formula  space group  functional  result
Sr2V(SnO3)2  C2/m  ML-r2SCAN and HSE06  ε_inf 4.86
Ba5Tm8Zn4O21  Pm  ML-r²SCAN  optical dielectric constant calculated with r2SCAN 4.07
CaAl12Ti4O27  P-3  ML-HSE  ε_inf 3.75
Al2CrRhO6  P1  ML-HSE  ε_inf 4.69
K3ReO2(CN)4  P-1  ML-r2SCAN and HSE06  ε_inf 2.49
CdGeAsP  Cc  ML-HSE  ε_inf 11.3
CsRbWS4  P21/m  ML-HSE  ε_inf 3.71
Zn3Rh2SnO8  C2/m  ML-r²SCAN  optical dielectric constant calculated with r2SCAN 5.30
FePO4  C2  ML-r2SCAN+U and HSE06  ε_inf 2.73
K3Ge(OH)Cr3·H2O  P-1  ML-HSE  ε_inf 5.13
BaPd2S3  P41212  ML-r2SCAN and r2SCAN+rVV10  ε_inf 8.1
SnGe2O6  P-31m  ML-r²SCAN  ε_inf 4.11